Estimates for ideal, clean interfaces

| formula | theory | remark | result |
|---|---|---|---|
| cubic FeSi(100) with an orthorhombic CaTi<sub>2</sub>O<sub>4</sub>(001) overlayer | ML-estimated r2SCAN+rVV10 | this method failed a lab check: work of separation | work of interfacial separation 2.2 J m⁻² |
| B-terminated Mo<sub>2</sub>B(001) (CuAl2 type)/Sc(0001) interface | ML-estimated r2SCAN+rVV10 | this method has passed no lab check, and failed one on pairs that react | work of separation (WoS) 4.2 J m⁻² |
| CsCl-type TiRe(100) with a cubic LuS(100) overlayer | ML-estimated r2SCAN+rVV10 | - | work of interfacial separation 2.86 J m⁻² |
| face-centered cubic Pt(100) with a monoclinic Nb<sub>6</sub>C<sub>5</sub>(11-1) overlayer | ML-estimated r2SCAN+rVV10 | - | work of interfacial separation 4.72 J m⁻² |
| γ-Ca<sub>2</sub>GeO<sub>4</sub>(100) with a tetragonal Pt<sub>2</sub>Si(101) overlayer | ML-estimated r2SCAN+rVV10 | this method failed a lab check: work of separation | work of interfacial separation 0.8 J m⁻² |
| GaPO<sub>4</sub>(01−12) (berlinite type)/Ti(0001) interface | ML-estimated r2SCAN+rVV10 | this method failed a lab check: a work of adhesion's change between two substrates | work of separation (WoS) 2.73 J m⁻² |
| Cu3Au-type HfIr<sub>3</sub>(110) with a hexagonal close-packed Os(10-11) overlayer | ML-estimated r2SCAN+rVV10 | - | work of interfacial separation 5.68 J m⁻² |
| Pm-3m TiRe(110) on P-6m2 NbN(10-10) | ML-estimated r2SCAN+rVV10 | - | work of interfacial separation 4.34 J m⁻² |
| P63/mcm Zr5Si3(0001) on I222 Ag2BaSnS4(100) | ML-estimated r2SCAN+rVV10 | this method failed a lab check: work of separation | work of interfacial separation 2.46 J m⁻² |
| rhombohedral RbHoSe<sub>2</sub>(10-14) with a spinel ZnRh<sub>2</sub>O<sub>4</sub>(110) overlayer | ML-estimated r2SCAN+rVV10 | - | work of interfacial separation 1.44 J m⁻² |
| P-3m1 Ta2C(01-11) on Pm-3m YPt3(111) | ML-estimated r2SCAN+rVV10 | - | work of interfacial separation 3.59 J m⁻² |
| I41md NbAs(001) on P63/m Nb3Se4(11-20) | ML-estimated r2SCAN+rVV10 | - | work of interfacial separation 2.32 J m⁻² |